Estimated by a model fitted to DFT

Crystal & Method & Remark & Ideal work of separation (W_sep) [J/m2] \\
\hline
Pm-3m HfRu(110) on Pm-3m Cu3Au(110) & ML-estimated r2SCAN+rVV10 & - & 3.74 \\
Y3Ge5(010) [Fdd2]/TiSi(001) [Pnma] interface & ML-estimated r2SCAN+rVV10 & - & 1.72 \\
Ti2AlC(0001) [P63/mmc]/Au2O3(010) [Fdd2] interface & ML-estimated r2SCAN+rVV10 & this method failed a lab check: work of separation & 8.63 \\
Sr2NI(10-14) [R-3m]/RbLaSe2(0001) [R-3m] interface & ML-estimated r2SCAN+rVV10 & - & 0.22 \\